Machine-learning estimates for materials that may not exist (not simulated directly).

1. rhombohedral BaNi2(AsO4)2 in R-3, No. 148: ML-r2SCAN+U maximum phonon gap 269 cm⁻¹
2. orthorhombic InMgAlO4 in Imma, No. 74: ML-r2SCAN+U maximum phonon gap 0 cm⁻¹
3. orthorhombic NaLiCuP in Pmn2_1, No. 31: ML-r2SCAN+rVV10 maximum phonon gap 20 cm⁻¹
4. rhombohedral Al2(TeO4)3 in R-3, No. 148: ML-r2SCAN+U maximum phonon gap 76 cm⁻¹